Neural-network predictions for materials that may not exist (not first-principles results):

When the junction between HgxCd1−xTe (x = 0.6875) and In0.375Ga0.625As0.8125Sb0.1875 on a (001) In0.25Al0.75Sb substrate is calculated with ML-HSE06 with spin–orbit coupling (remark: this method failed a lab check), the hole barrier from the first layer into the second is 0.0 eV.

We ran ML-HSE06 with spin–orbit coupling on the junction between CdSe and InAs1−xSbx (x = 0.0625) on a (001) InAs substrate (remark: this method failed a lab check) and found that its hole barrier from the first layer into the second is -0.9 eV.

We ran ML-HSE06 with spin–orbit coupling on the junction between GaSb and InxGa1−xAs (x = 0.1875) on a (001) InP substrate (remark: this method failed a lab check) and found that its hole barrier from the first layer into the second is 0.7 eV.

We ran ML-HSE06 with spin–orbit coupling on In0.25Al0.75As0.9375P0.0625/Al0.4375Ga0.5625Sb on In0.375Al0.625As(110) (remark: this method failed a lab check) and found that its hole barrier from the first layer into the second is -1.2 eV.